Estimates from a network trained on simulations for real and hypothetical materials:

When Tb3Ge2O8I(100) surface in C2/c, no. 15 (from the bulk band edges) is calculated with ML-r²SCAN (remark: 4f levels left out), the ionization potential (IP) is 6.8 eV.
When SrLa2Sc2O7 in P4_2/mnm, no. 136 is calculated with ML-HSE06, the estimated energy gap is 5.5 eV.